{"formula": "6H-SiC (0001)–In interface", "xc": "ML-r2SCAN with HSE06 band edges", "remark": "this method failed a lab check", "n-type Schottky barrier [eV]": 1.00}
{"formula": "GaN (0001)–ScRh interface", "xc": "ML-r2SCAN with HSE06 band edges", "remark": "this method failed a lab check", "n-type Schottky barrier [eV]": 0.71}
{"formula": "6H-SiC (000-1)–Fe3Ge interface", "xc": "ML-r2SCAN with HSE06 band edges", "remark": "this method failed a lab check", "n-type Schottky barrier [eV]": 1.09}
{"formula": "c-BN (110)–Pt2Ge interface", "xc": "ML-r2SCAN with HSE06 band edges", "remark": "this method failed a lab check", "n-type Schottky barrier [eV]": 2.85}
{"formula": "InAlAs2 (001)–Zr3In interface", "xc": "ML-r2SCAN with HSE06 band edges", "remark": "this method failed a lab check", "n-type Schottky barrier [eV]": 0.38}
{"formula": "Si (111)–Hf5Si3 interface, with interfacial As", "xc": "ML-r2SCAN with HSE06 band edges", "remark": "this method failed a lab check", "n-type Schottky barrier [eV]": 0.40}
{"formula": "WB2 on GaP(110)", "xc": "ML-r2SCAN with HSE06 band edges", "remark": "this method failed a lab check", "n-type Schottky barrier [eV]": 1.06}
{"formula": "Ge (100)–Ag3In interface", "xc": "ML-r2SCAN with HSE06 band edges", "remark": "this method failed a lab check", "n-type Schottky barrier [eV]": 0.66}
{"formula": "β-Ga2O3 (001)–RhSi interface", "xc": "ML-r2SCAN with HSE06 band edges", "remark": "this method failed a lab check", "n-type Schottky barrier [eV]": 0.51}
{"formula": "diamond (100)–Zr3Ir interface", "xc": "ML-r2SCAN with HSE06 band edges", "remark": "this method failed a lab check", "n-type Schottky barrier [eV]": 3.97}
{"formula": "InAlP2 (001)–NbPtSi interface", "xc": "ML-r2SCAN with HSE06 band edges", "remark": "this method failed a lab check", "n-type Schottky barrier [eV]": 1.16}
{"formula": "4H-SiC (0001)–ErAu2 interface", "xc": "ML-r2SCAN with HSE06 band edges", "remark": "this method failed a lab check; 4f levels left out", "n-type Schottky barrier [eV]": 1.49}
{"formula": "Ti3AlC2 on SiGe(110)", "xc": "ML-r2SCAN with HSE06 band edges", "remark": "this method failed a lab check", "n-type Schottky barrier [eV]": 0.56}
{"formula": "6H-SiC (000-1)–Y5Ge3 interface", "xc": "ML-r2SCAN with HSE06 band edges", "remark": "this method failed a lab check", "n-type Schottky barrier [eV]": 1.76}
{"formula": "LuSi on InP(110)", "xc": "ML-r2SCAN with HSE06 band edges", "remark": "this method failed a lab check", "n-type Schottky barrier [eV]": 0.19}